Predictions of a model fitted to DFT for real and hypothetical materials

With ML-r2SCANh, we obtain for KYZr2Te6 (Cm, no. 8) an electronic permittivity of 8.2.

Calculations on a-Ge9Sb16Te60Se15 with ML-r2SCAN+D3 (remark: a learned potential made the glass) yield an estimated gap without tail states of 0.99 eV.

With ML-r2SCAN+rVV10, we obtain for amorphous 69.3SrO·30.7Ta2O5 (remark: a learned potential made the glass) a density of 6.24 g/cm³.

With ML-r2SCAN+rVV10, we obtain for a neutral selenium vacancy defect in K2HgSe2 (C2/m, no. 12) (at the Se-rich extreme) a formation energy of 1.70 eV.

With ML-HSE06+SOC, we obtain for In0.0625Al0.4375Ga0.5As/In0.875Ga0.125P on Al0.25Ga0.75As(001) (remark: this method failed a lab check) an electron barrier from the first layer into the second of -0.47 eV.

Calculations on the WSSe monolayer (S side down)/Cu3Au(111) interface with ML-r2SCAN+rVV10 with HSE06 band edges (remark: this method failed a lab check) yield an electron barrier of 0.47 eV.

With ML-r2SCAN, we obtain for C17H20O3 (P2_1/m, no. 11) an electronic permittivity by r2SCAN of 2.73.

With ML-r2SCAN+rVV10, we obtain for amorphous 17.3Al2O3·34.7ZnO·16Ga2O3·32SnO2 (remark: a learned potential made the glass) a density of 5.22 g/cm³.